## CsRb2YOsO6 (P21)
ML-r²SCAN+rVV10 results
predicted band gap: 0.34 eV